Neural-network predictions (not first-principles results).

ML-QSGW run on AgPuBaTe2Se in Cmcm, no. 63 finished: estimated E_gap = 1.73 eV
ML-HSE06 hybrid DFT run on BiRb3Cl6 in P2_1/c, no. 14 finished: estimated E_gap = 5.04 eV
ML-HSE06 hybrid DFT run on RbMgH3 in Pnma finished: estimated E_gap = 4.27 eV
ML-HSE06 hybrid DFT run on Cr2SeTeI2 in P2_1/m, no. 11 finished: estimated E_gap = 0.80 eV
ML-HSE06 hybrid DFT run on MnNa3K3Br8 in R-3m, no. 166 finished: estimated E_gap = 4.84 eV
ML-HSE06 hybrid DFT run on PtHgCs2Cl6 in I4/mmm, no. 139 finished: estimated E_gap = 2.14 eV
ML-HSE06 hybrid DFT run on Ti4CaS9 in C2/m, no. 12 finished: estimated E_gap = 1.06 eV
ML-HSE06 hybrid DFT run on BaY2Mo3W3S12O4 in P-1 finished: estimated E_gap = 2.18 eV
ML-HSE06 hybrid DFT run on LaNd2P9O27 in P21/c (remark: 4f levels left out) finished: estimated E_gap = 7.50 eV
ML-HSE06 hybrid DFT run on Zr3SiC2 in R3m, no. 160 finished: estimated E_gap = 0.00 eV
ML-HSE06 hybrid DFT run on Ag2BaKTe4 in Cc, no. 9 finished: estimated E_gap = 0.00 eV
ML-DD-r2SCANH with spin-orbit coupling run on Hf12GeW2O32 in Fmmm finished: estimated E_gap = 4.49 eV